Approximate values: calculated results with some random noise added.

Entry for F as an interstitial at the interface of Si0.5Ge0.5 on Si(110) (1.19×10¹⁴ per cm²) (remark: the alloy is an ordered stand-in): approximate HSE E(solute at interface) − E(solute in bulk Si0.5Ge0.5) = about -0.01 eV.
We consider AlN on GaN(0001) with Cl incorporated interstitially at the interface (2.85×10¹⁴ atoms/cm²), for which the approximate HSE E(solute at interface) − E(solute in bulk GaN) is about -0.2 eV.
For V_{Nb}-mediated Cr_{Nb} diffusion in Nb (No. 229, bcc), the solute-vacancy binding energy (positive = attractive) expected from approximate r²SCAN is 0.22 eV.
For TaGe2 on GaN(000-1) (remark: this method failed its lab check), the Schottky barrier height for holes at the approximate r2SCAN with HSE06 band edges level of theory is 3.01 eV.
Modelling the H impurity in Ta at T = 500 K with approximate r²SCAN, one finds that the GB segregation free energy is -0.25 eV.
According to approximate HSE, the binding energy of the complex for neutral defects (isolated defects minus complex) for Si on In's site next to Sn on In's site in zinc-blende InP (F-43m) equals about -0.64 eV.
